Surrogate-model predictions

| Compound | Symmetry | System | Method | Remark | Result |
|---|---|---|---|---|---|
| silicon | - | substitutional Mg on the Si sublattice diffusing with a Si vacancy carrying total charge 0 | surrogate r2SCAN | - | migration barrier 1.88 eV |
| 4H-SiC | - | Sb_Si-Cu_i complex | ML-estimated HSE06 | shallow levels aren't counted | ε(+2/0) referenced to the valence band edge 2.12 eV |
| beta-Ga2O3 | C2/m | complex of a Nb_Ga substitution and interstitial Cu | ML-estimated HSE06 | - | binding energy (positive if they attract) (Nb_Ga(+2) + Cu_i(+2) → Nb_Ga–Cu_i(+4)) -1.21 eV |
| YF3 | Pnma | interstitial Ca diffusion, orthorhombic, charge +2 | surrogate r2SCAN | - | hopping barrier for long-range diffusion 1.58 eV |
| tetragonal SrTiO3 | - | Mo on Ti's site next to interstitial K | ML-estimated HSE06 | - | association energy for Mo_Ti(0) + K_i(+1) → Mo_Ti–K_i(+1) -0.03 eV |
| zinc-blende GaAs | - | P substituting for Ga with a single Zn atom replacing Ga as its nearest neighbour | estimated HSE06 | - | energy released by the reaction P_Ga(+2) + Zn_Ga(-1) → P_Ga–Zn_Ga(+1) 0.62 eV |
| theta-Al2O3 | C2/m | extra H atom between lattice sites in the first coordination shell of interstitial Ni | estimated HSE06 | shallow levels aren't counted | energy of the +2/+1 transition above the valence band top 2.74 eV |
| ZnSe | - | interstitial Pd atom carrying total charge +2, zinc-blende | ML-HSE06 | - | hopping barrier for long-range diffusion 0.78 eV |
| hexagonal GaN | - | complex of a single Hf atom replacing Ga and C at an interstitial site at nearest-neighbour separation | ML-estimated HSE06 | shallow levels aren't counted | 0/-1 thermodynamic level (from VBM) 3.19 eV |
| Hf0.5Zr0.5O2 in hafnia's polar orthorhombic form, with Hf and Zr in alternate (001) planes | - | nearest-neighbor pair of substitutional Te on the O sublattice and C at an O site | surrogate HSE06 | - | binding energy (positive if they attract) (C_O(0) + Te_O(0) → C_O–Te_O(0)) 1.75 eV |
| bulk 2H-WS2 | - | Ti occupying one W site with interstitial H as its nearest neighbour | surrogate HSE06 | - | binding energy when E_F lies at mid-gap 1.44 eV |
| wurtzite AlN | - | O substituting for N paired with O at a N site | estimated HSE06 | - | binding energy when E_F lies at the valence band's top -0.59 eV |